Estimates for ideal, clean interfaces

Fm-3m AcH2(111) on P42/mnm Ti2N(110) was studied in ML-estimated r2SCAN+rVV10, where its work of separation equals 2.02 J m⁻².
Within ML-estimated r2SCAN+rVV10, the cesium auride (110)/cobalt aluminate (110) interface is found to have a work of separation of 0.76 J m⁻².